Machine-learning estimates, not calculations

{"compound": "Ti2N(110) [P42/mnm] grown on KErS2(0001) [R-3m]", "method": "ML-estimated r2SCAN+rVV10", "remark": "this method failed a lab check: work of separation", "interfacial work of separation [J m-2]": 1.06}
{"compound": "AlGaN2(110) [Pmc21] [wurtzite (10-10)] grown on Ag2GeS3(100) [Cmc21]", "method": "ML-estimated r2SCAN+rVV10", "interfacial work of separation [J m-2]": 0.72}
{"compound": "Fm-3m TiC(100) on F-43m SiC(110)", "method": "ML-estimated r2SCAN+rVV10", "remark": "this method failed a lab check: work of separation", "interfacial work of separation [J m-2]": 2.83}
{"compound": "TaIr3(111) [Pm-3m] grown on CsPbF3(110) [Pm-3m]", "method": "ML-estimated r2SCAN+rVV10", "remark": "this method failed a lab check: work of separation", "interfacial work of separation [J m-2]": 1.15}
{"compound": "La2O2S(0001) [P-3m1] grown on Sr2Si(100) [Pnma]", "method": "ML-estimated r2SCAN+rVV10", "interfacial work of separation [J m-2]": 0.59}
{"compound": "MgF2(110) [P42/mnm] grown on CuScS2(11-20) [P3m1]", "method": "ML-estimated r2SCAN+rVV10", "interfacial work of separation [J m-2]": 1.06}
{"compound": "C2/m Ta2Te3(20-1) on P21/m TaSe3(10-2)", "method": "ML-estimated r2SCAN+rVV10", "interfacial work of separation [J m-2]": 0.26}
{"compound": "Pnma Ru2Si(001) on Pnma Sr2Sn(001)", "method": "ML-estimated r2SCAN+rVV10", "remark": "this method failed a lab check: work of separation", "interfacial work of separation [J m-2]": 1.97}